At the ML-r²SCAN level, Sr<sub>4</sub>HfZr<sub>2</sub>B<sub>2</sub>O<sub>13</sub> in P2<sub>1</sub>/m shows an estimated smallest direct gap including spin–orbit coupling (SOC) of 4.11 eV.
At the ML-HSE06 level, Sr<sub>3</sub>SnTi<sub>2</sub>O<sub>9</sub> in Cm shows an estimated smallest direct gap including spin–orbit coupling (SOC) of 4.09 eV.
At the ML-r²SCAN level, stannite Ag<sub>2</sub>CdSnS<sub>4</sub> shows an estimated smallest direct gap including spin–orbit coupling (SOC) of 0.63 eV.
According to ML-HSE06, RbNdTe₄ in P4/nbm (remark: 4f levels left out) has an estimated smallest direct gap including spin–orbit coupling (SOC) of 1.56 eV.
At the ML-HSE06 level, ThS3 in Cmcm shows an estimated smallest direct gap including spin–orbit coupling (SOC) of 2.49 eV.
At the ML-r²SCAN+rVV10 level, La<sub>2</sub>MgZnS<sub>5</sub> in Cmc2<sub>1</sub> shows an estimated smallest direct gap including spin–orbit coupling (SOC) of 1.69 eV.
According to ML-HSE06, MgAl<sub>2</sub>Br<sub>8</sub> in C2/m has an estimated smallest direct gap including spin–orbit coupling (SOC) of 5.01 eV.
According to ML-r²SCAN+rVV10, K2Rb4Zr3Sn3S12 in P-1 has an estimated smallest direct gap including spin–orbit coupling (SOC) of 1.51 eV.
At the ML-HSE06 level, ZnGa<sub>2</sub>Br<sub>8</sub> in C2/m shows an estimated smallest direct gap including spin–orbit coupling (SOC) of 3.87 eV.
According to ML-HSE06, InPoI in P6<sub>3</sub>mc has an estimated smallest direct gap including spin–orbit coupling (SOC) of 0.65 eV.
According to ML-r²SCAN, TlH22RhC12O14 in C2/c has an estimated smallest direct gap including spin–orbit coupling (SOC) of 2.62 eV.
At the ML-HSE06 level, BaIn<sub>2</sub>Se<sub>4</sub> in I422 shows an estimated smallest direct gap including spin–orbit coupling (SOC) of 2.83 eV.
At the ML-HSE06 level, Na<sub>2</sub>Sr<sub>2</sub>UO<sub>6</sub> in P1 shows an estimated smallest direct gap including spin–orbit coupling (SOC) of 3.83 eV.
According to ML-HSE06, Fr2RbZrOF5 in I4mm has an estimated smallest direct gap including spin–orbit coupling (SOC) of 6.12 eV.
According to ML-HSE06, BaNa10Sr3Tl2Sn8 in P21/m has an estimated smallest direct gap including spin–orbit coupling (SOC) of 0.38 eV.
At the ML-HSE06 level, AgAcTe2 in I-42d shows an estimated smallest direct gap including spin–orbit coupling (SOC) of 1.79 eV.
According to ML-HSE06, KTeO<sub>3</sub> in P-1 has an estimated smallest direct gap including spin–orbit coupling (SOC) of 4.01 eV.
According to ML-r²SCAN, RbTl<sub>2</sub>InF<sub>6</sub> in I4/m has an estimated smallest direct gap including spin–orbit coupling (SOC) of 4.52 eV.
According to ML-HSE06, KHg(SCAs)<sub>3</sub> in P2<sub>1</sub>/m has an estimated smallest direct gap including spin–orbit coupling (SOC) of 2.32 eV.
At the ML-HSE06 level, CaHg(SiO3)2 in R-3 shows an estimated smallest direct gap including spin–orbit coupling (SOC) of 4.23 eV.
At the ML-HSE06 level, Ba<sub>2</sub>CaS<sub>3</sub> in C2 shows an estimated smallest direct gap including spin–orbit coupling (SOC) of 3.27 eV.
According to ML-r²SCAN, CeCdZr<sub>3</sub>N<sub>6</sub> in I-42m has an estimated smallest direct gap including spin–orbit coupling (SOC) of 1.05 eV.
According to ML-r²SCAN+rVV10, SrSnOS in Pbcm has an estimated smallest direct gap including spin–orbit coupling (SOC) of 2.46 eV.
According to ML-r²SCAN, Ce<sub>2</sub>MoO<sub>6</sub> in P2/c has an estimated smallest direct gap including spin–orbit coupling (SOC) of 0.34 eV.
At the ML-GW (G₀W₀@r²SCAN) level, ScGaPt<sub>2</sub>O<sub>7</sub> in C2 shows an estimated smallest direct gap including spin–orbit coupling (SOC) of 3.08 eV.
At the ML-r²SCAN+rVV10 level, Be<sub>2</sub>NI in R-3m shows an estimated smallest direct gap including spin–orbit coupling (SOC) of 2.82 eV.
At the ML-r²SCAN+rVV10 level, CdSn<sub>2</sub>O<sub>3</sub> in Pnma shows an estimated smallest direct gap including spin–orbit coupling (SOC) of 1.59 eV.
At the ML-r²SCAN level, SrAu2O4 in I41/a shows an estimated smallest direct gap including spin–orbit coupling (SOC) of 1.96 eV.
According to ML-r²SCAN+rVV10, CsZnBSe<sub>3</sub> in P2<sub>1</sub>/c has an estimated smallest direct gap including spin–orbit coupling (SOC) of 2.67 eV.
According to ML-HSE06, Li2Ge2Se3 in C2/m has an estimated smallest direct gap including spin–orbit coupling (SOC) of 1.06 eV.
According to ML-r²SCAN, LaMg<sub>2</sub>NbN<sub>4</sub> in I-42m has an estimated smallest direct gap including spin–orbit coupling (SOC) of 2.91 eV.
According to ML-HSE06, K<sub>5</sub>Ba<sub>2</sub>NpNb<sub>2</sub>O<sub>13</sub> in Pmm2 has an estimated smallest direct gap including spin–orbit coupling (SOC) of 2.72 eV.